At the ML-r2SCAN with HSE06 band edges level, TaRh3 on AlN(0001) (remark: this method failed a lab check) shows a φBn of 3.25 eV. According to ML-r2SCAN+U+rVV10, Ni(NO3)2 (P-1) has a predicted energy band gap of 3.12 eV. According to ML-HSE06+SOC, GaAs0.5625Sb0.4375/In0.125Al0.875As0.6875P0.3125 on AlAs(001) (remark: this method failed a lab check) has a valence band lineup (first layer measured from the second layer) of 1.19 eV. At the ML-r2SCAN+rVV10 level, a (101)-oriented GaBr3 surface (Pnma) shows an IP of 7.35 eV. According to ML-r²SCAN, a (10-10)-oriented Mn3Ru2Zn surface (P-3m1) has a work function φ of 4.15 eV. According to ML-r²SCAN, B and Si on each other's sites in Mg3Si9B36C (R3m) (charge: 0) has an energy cost of swapping two nearby atoms of 1.46 eV. At the ML-r²SCAN level, La7Sn3 (C2/m) shows a Drude plasma energy ħΩ_p of 2.08 eV. According to ML-r2SCAN+U, Pb2MgMoO6 (Fm-3m) has a bulk modulus B0 of 143 GPa. According to ML-r²SCAN, Pd2CuZn2Al (P212121) has a formation energy per atom of -0.50 eV atom⁻¹. According to ML-r²SCAN, Sc5In2Si6Rh2 (P3) has an average linear thermal expansion coefficient at 300 K of 11.0 10⁻⁶/K. According to ML-r2SCAN with HSE06 band edges, a PdSn contact to AlGaSb2(110) (remark: this method failed a lab check) has a φBn of 0.47 eV. At the ML-r2SCAN+rVV10 level, a (010)-oriented AgTaO(TeO3)2 surface (P-1) shows a surface energy per unit area of 0.52 J m⁻².